Estimated by a model fitted to DFT

{"formula": "Cmcm InBr(010) on R-3m TlBiTe2(10-14)", "xc": "ML-estimated r2SCAN+rVV10", "ideal work of separation [J m-2]": 0.39}